Predictions of a model fitted to DFT (not simulated directly).

When an O interstitial in rhombohedral Sc6WO12 (R-3) (at the defect's most favorable μ limit) is calculated with ML-r²SCAN with HSE06 band edges (remark: further charges may be stable), the formation energy with Fermi level in mid gap is 2.20 eV.